Estimated by a model fitted to DFT

When C(i) in charge state -2 in ZrO2 [P42/nmc] (tetragonal) is calculated with estimated r2SCAN, the diffusion barrier is 1.76 eV. When the 0 state of Ni in interstitial configuration in LaAlO3 (rhombohedral) is calculated with surrogate r2SCAN, the kinetic barrier to long-range diffusion is 1.22 eV. We ran surrogate r2SCAN on Ge migration by the interstitial mechanism in Y3Al5O12 [Ia-3d] (garnet, charge +4) and found that its hopping barrier for long-range diffusion is 1.4 eV. When the -4 state of Ag_Al–V_Al pair in θ-Al2O3 is calculated with ML-estimated r2SCAN, the rate-limiting migration barrier is 2.35 eV. We ran ML-HSE06 on B atom at an interstitial site carrying total charge +1 in cuprite Cu2O and found that its energy barrier for diffusion (excluding formation) is 0.99 eV. When mobile interstitial Mo in charge state +3 in InP [F-43m] (zinc-blende) is calculated with ML-estimated r2SCAN, the activation energy for migration is 1.71 eV. We ran ML-HSE06 on mobile interstitial Y, q = +3 in HfSiO4 (zircon-type) and found that its kinetic barrier to long-range diffusion is 1.08 eV. We ran surrogate r2SCAN on vacancy-assisted Sb on Si sites (with V_Si) with charge +2 in Si [Fd-3m] (diamond-cubic) and found that its hopping barrier for long-range diffusion is 1.59 eV. We ran ML-predicted r2SCAN on substitutional Hf on the Cd sublattice diffusing with a Cd vacancy in the -2 charge state in CdTe [F-43m] (zinc-blende) and found that its migration energy is 1.43 eV. When interstitial Fe atoms in the +1 charge state in rock-salt MgO is calculated with surrogate r2SCAN, the kinetic barrier to long-range diffusion is 0.29 eV. We ran ML-estimated r2SCAN on migration of interstitial B in WSe2 [P63/mmc] (bulk 2H, charge +1) and found that its hopping barrier for long-range diffusion is 1.06 eV. When F on the As site paired with a As vacancy in the +3 charge state in InGaAs2 (ordered zinc-blende) is calculated with ML-HSE06, the long-range migration barrier is 2.28 eV. We ran ML-predicted r2SCAN on substitutional H on the C sublattice diffusing with a C vacancy with charge -2 in diamond and found that its migration barrier is 3.73 eV. When N_C + V_C complex, q = +1 in 4H-SiC is calculated with ML-predicted HSE06, the long-range migration barrier is 4.09 eV. When As_O bound to a nearest-neighbour O vacancy in the +1 charge state in Ga2O3 [C2/m] (β-phase) is calculated with estimated HSE06, the migration barrier is 2.71 eV. We ran ML-estimated r2SCAN on Sn migration by the interstitial mechanism in AlAs [F-43m] (zinc-blende, charge +1) and found that its migration barrier is 1.37 eV. We ran ML-predicted HSE06 on F in interstitial configuration in the -1 charge state in SrTiO3 (tetragonal) and found that its migration barrier is 0.89 eV. When interstitial chromium diffusion in SnO [P4/nmm] (tetragonal, charge +2) is calculated with surrogate HSE06, the activation energy for migration is 0.73 eV. We ran ML-estimated r2SCAN on Al interstitial in the 0 charge state in SiGe, ordered as zinc blende (the real alloy is random) and found that its migration barrier is 1.44 eV. We ran surrogate r2SCAN on Mo migration by the vacancy mechanism in GaN [P63mc] (wurtzite, on Ga's site, paired with a vacancy of Ga, charge 0) and found that its migration barrier is 2.84 eV. We ran surrogate r2SCAN on vacancy-assisted Br on O sites (with V_O) in the +3 charge state in rutile SnO2 and found that its activation energy for migration is 2.25 eV. We ran ML-predicted r2SCAN on the -1 state of B_Ga–V_Ga pair in GaSb (zinc-blende) and found that its migration enthalpy is 2.12 eV. We ran estimated r2SCAN on Te_i in charge state +2 in germanium and found that its kinetic barrier to long-range diffusion is 1.59 eV. We ran surrogate r2SCAN on tellurium migration by the vacancy mechanism in In2O3 [Ia-3] (bixbyite, on O's site, paired with a vacancy of O, charge +2) and found that its migration barrier is 2.67 eV.